Estimates for ideal, clean interfaces

formula & theory & remark & ideal work of separation [J/m²] \\
\hline
orthorhombic distrontium germanide (010) covered by cubic tantalum(110) & ML-r2SCAN+rVV10 & this method failed a lab check: work of separation & 2.2 \\
triclinic HZO(001) [baddeleyite (001)] covered by cubic strontium oxide (100) & ML-r2SCAN+rVV10 & - & 1.6 \\
rhombohedral NaScO$_{2}$(10$\bar{1}$4) covered by cubic VRh$_{3}$(110) & ML-r2SCAN+rVV10 & this method failed a lab check: work of separation & 1.3 \\
rhombohedral alumina(0001) covered by cubic niobium(100) & ML-r2SCAN+rVV10 & this method failed a lab check: work of separation & 2.3 \\
Pna21 ZnCl2(010) on Fm-3m BaO(100) & ML-r2SCAN+rVV10 & - & 0.8 \\
tetragonal CdZnTe$_{2}$(100) [zincblende (110)] covered by cubic LiTl(100) & ML-r2SCAN+rVV10 & this method failed a lab check: work of separation & 0.9 \\
tetragonal niobium arsenide (001) covered by cubic tantalum(110) & ML-r2SCAN+rVV10 & - & 5 \\
P63/mcm Zr5Si3(0001) on F-43m InP(111)A & ML-r2SCAN+rVV10 & this method failed a lab check: work of separation & 2.8 \\
cubic terbium monotelluride (100) covered by orthorhombic palladium monosilicide (011) & ML-r2SCAN+rVV10 & - & 1.4 \\
orthorhombic Bi$_{2}$Al$_{4}$O$_{9}$(010) covered by trigonal MgBe$_{2}$N$_{2}$(10$\bar{1}$1) & ML-r2SCAN+rVV10 & - & 0.5 \\
film of ruthenium aluminide (110) on silicon nitride (0001) (α-silicon nitride type) & ML-r2SCAN+rVV10 & this method failed its lab check & 2.2 \\
Pm-3m SrMg(110) on Pm-3m ScPt(111) & ML-r2SCAN+rVV10 & - & 2.3 \\
cubic barium zirconate (100) covered by orthorhombic palladium monogermanide (011) & ML-r2SCAN+rVV10 & this method failed a lab check: work of separation & 1 \\
trigonal hafnium ditelluride (0001) covered by cubic silver(110) & ML-r2SCAN+rVV10 & - & 0.9 \\
orthorhombic chromium tetraboride (001) covered by tetragonal titanium trialuminide (101) & ML-r2SCAN+rVV10 & - & 4.4 \\
hexagonal ruthenium(0001) covered by cubic molybdenum(110) & ML-r2SCAN+rVV10 & - & 5.5 \\
cubic copper(111) covered by cubic Ir$_{3}$Ge$_{7}$(110) & ML-r2SCAN+rVV10 & - & 2.5 \\
I-43d Sc4C3(100) on Fm-3m NaH(100) & ML-r2SCAN+rVV10 & - & 1 \\
cubic calcium fluoride (110) covered by cubic LuIr$_{2}$(100) & ML-r2SCAN+rVV10 & this method failed a lab check: work of separation & 1.2 \\
trigonal CaZn$_{2}$As$_{2}$(10$\bar{1}$1) covered by rhombohedral Bi$_{2}$Te$_{2}$Se(0001) & ML-r2SCAN+rVV10 & - & 0.4 \\
tetragonal tin(100) covered by hexagonal NbAu$_{2}$(11$\bar{2}$0) & ML-r2SCAN+rVV10 & - & 2.3 \\
cubic potassium tantalate (110) covered by cubic tantalum(100) & ML-r2SCAN+rVV10 & this method failed a lab check: work of separation & 2.1 \\
hexagonal silver cobalt oxide (0001) covered by cubic Mo$_{3}$Ge(110) & ML-r2SCAN+rVV10 & this method failed a lab check: work of separation & 3.1 \\
cubic strontium sulfide (100) covered by tetragonal barium peroxide (001) & ML-r2SCAN+rVV10 & - & 0.4 \\